tetragonal ZnGa2Te4 (space group I-4, #82), one gallium and one zinc atom with their lattice sites swapped, charge: 0
functional: ML-r²SCAN+rVV10
defect formation energy E_form of a closely spaced antisite pair: 0.24 eV

rhombohedral MgGa2HfO6 (space group R3, #146)
functional: ML-r2SCAN
shear modulus μ: 87 GPa

fcc Ag, dilute Ir impurity
functional: ML-r2SCAN
heat of solution ΔH_sol from the pure element: 1.64 eV

amorphous Al38Se38Sc24 oxide
functional: an ML model of a learned potential
mass density: 3.47 g/cm3

junction between Pb0.5Ca0.5HfO3 and KSb0.5Ta0.5O3, coherently strained to (001)-oriented SrHfO3
functional: an ML model of a dielectric-dependent hybrid + SOC
remark: this method failed a lab check
conduction band discontinuity ΔE_c (positive if higher in the second layer): -1.14 eV

(Al2O3)0.351(MgO)0.568(SrO)0.081 glass
functional: ML-r²SCAN+rVV10
remark: a learned potential made the glass
tensile modulus: 124 GPa

In16As60Se24 glass (at.%)
functional: ML-r²SCAN+rVV10
remark: a learned potential made the glass
mass density: 5.14 g/cm3

monoclinic CoV3O9 (space group C2/c, #15)
functional: ML-HSE06
predicted E_g: 3.01 eV